Crystal  Space group  Theory  Transverse sound speed [km/s]
MgAu<sub>2</sub>Sn<sub>4</sub>  Pnma  ML-r2SCAN meta-GGA  1.37
Co<sub>15</sub>Ni<sub>2</sub>Sn  P4/nmm  ML-r2SCAN meta-GGA  2.98
Sr<sub>4</sub>SnC<sub>3</sub>O<sub>12</sub>  P6<sub>3</sub>/mmc  ML-r2SCAN meta-GGA  2.80
VMnCu<sub>4</sub>  C2/m  ML-r2SCAN meta-GGA  2.69
CaVSi  P4/nmm  ML-r2SCAN meta-GGA  3.57
YbRu2Si2  I4/mmm  ML-r2SCAN meta-GGA  2.94
RaNi6O8  Fm-3m  ML-r2SCAN meta-GGA  3.01
Ba<sub>2</sub>NiTiS<sub>5</sub>  Cmc2<sub>1</sub>  ML-r2SCAN meta-GGA  2.32
AgNi<sub>2</sub>AuO<sub>4</sub>  P-6m2  ML-r2SCAN+U  2.11
CaMgTaAl  Amm2  ML-r2SCAN meta-GGA  2.70
Zr8Si7Te9  P-4m2  ML-r2SCAN+rVV10  2.58
La<sub>2</sub>IrPd  Fm-3m  ML-r2SCAN meta-GGA  1.41